| Formula | Symmetry | System | Functional | Remark | Result |
|---|---|---|---|---|---|
| monoclinic C7H7IO2 | P2_1 | - | ML-r2SCAN+rVV10 | - | heat of formation -0.20 eV/atom |
| amorphous La52Al39Si9 oxide | - | - | an ML model of a learned potential | - | density (d) 4.83 g/cc |
| orthorhombic LaY3Al2Ir4 | Ibam | - | ML-HSE06 hybrid DFT | - | estimated bandgap energy 0.00 eV |
| hexagonal ordered Ba0.5Sr0.5Se0.6S0.4 | P6_3 | - | ML-r2SCAN+rVV10, without spin-orbit coupling | - | effective mass of electrons 0.58 m_e |
| monoclinic K3CeAc2S6 | C2/m | - | ML-HSE06 hybrid DFT | - | ε∞ 3.88 |
| tetragonal CZGeSe | I-42m | manganese dopant on a copper site | ML-r2SCAN with HSE06 band edges | further charges may be stable | charge-state transition level (+1/0) referenced to the VBM 0.79 eV |
| Rh(001)/Mo2N(001) | - | - | ML-r2SCAN+rVV10 | this method failed a lab check | work of separation W_sep 4.41 J/m² |
| amorphous ZrO2 with a Mn3Al metal gate | - | - | ML-r2SCAN meta-GGA | a learned potential made the glass | rigid work of separation 2.34 J/m² |